compound & symmetry & system & functional & remark & result \\
\hline
monoclinic ZrSe$_{3}$ (001)/InSe (0001) (P6$_{3}$/mmc) junction & - & - & ML-r²SCAN+rVV10 with HSE06 band edges & - & valence band offset E$_{v}$(ZrSe$_{3}$) − E$_{v}$(InSe) -0.1 eV \\
largely disordered YbPt on a-Al$_{2}$O$_{3}$, with 2 O/nm² at the interface & - & - & ML-r2SCAN & a learned potential made the glass & rigid work of separation 3.1 J/m^2 \\
AlPd$_{5}$Te & P4/mmm & - & ML-r2SCAN & - & bare plasma frequency ω$_{pl}$ 3.6 eV \\
CoAl (110) bonded to Pt-terminated delafossite-type PtCoO$_{2}$ (0001) & - & - & ML-r²SCAN+rVV10 & this method failed a lab check & interface separation energy 5.5 J/m^2 \\
BaCa$_{2}$O$_{18}$Sn$_{3}$Te$_{3}$ & Fmm2 & - & ML-r2SCAN & - & formation energy from the elements -1.9 eV/atom \\
La4N2Se3 & Pcca & (012) surface, from the bulk band edges & ML-HSE06 & - & ionization potential (IP) 4.8 eV \\
amorphous La42Al41Si17 oxide & - & - & an ML model of a learned potential & - & mass density ρ$_{m}$ 4.5 g/cc \\
CdCu$_{2}$GeSe$_{2}$Te$_{2}$ & C2 & In atom occupying a Cd lattice site & ML-HSE06 & further charges may be stable & ε(+/0) − E$_{v}$ 0.8 eV \\
(01$\bar{1}$5) Ge$_{3}$ThY$_{3}$ surface & R3c & - & ML-BEEF-vdW, on RPBE's structures & - & OOH adsorption energy (BEEF-vdW) 1.0 eV \\
hexagonal TaSi$_{2}$ (0001)/rocksaline MgMoN$_{2}$ (10$\bar{1}$0) & - & - & ML-r²SCAN+rVV10 & this method failed a lab check & work of separation per unit area 2.3 J/m^2 \\
Ag$_{3}$CuRhY$_{3}$Zn & P$\bar{6}$ & - & ML-r2SCAN & - & estimated bandgap 0.0 eV \\
monolayer ZrSe2 on Au(100) & - & - & ML-r²SCAN+rVV10 & - & unrelaxed W$_{sep}$ 0.7 J/m^2 \\
In0.5625Ga0.4375As/In0.25Al0.75As on GaAs(001) & - & - & ML-HSE06 + spin-orbit coupling & this method failed a lab check & conduction band offset E$_{c}$(In$_{0.25}$Al$_{0.75}$As) − E$_{c}$(In$_{0.5625}$Ga$_{0.4375}$As) 0.6 eV \\
K$_{3}$S$_{4}$SnTl & P$\bar{4}$3n & - & an ML model of an optimally tuned hybrid with spin-orbit coupling & - & estimated bandgap 3.9 eV \\
(1 0 2) GaSSe surface & P2$_{1}$/c & from the bulk band edges & ML-r2SCAN & - & ionization potential (IP) 5.9 eV \\
tetragonal TaTe$_{4}$ (100)/orthorhombic SrZrO$_{3}$ (001) & - & - & ML-r²SCAN+rVV10 & this method failed a lab check & work of separation per unit area 0.4 J/m^2 \\